Estimates for ideal, clean interfaces

## cubic ZnSe₂(100)/rutile CoF₂(110) stack
estimated r2SCAN+rVV10 results
work of separation: 0.61 J/m²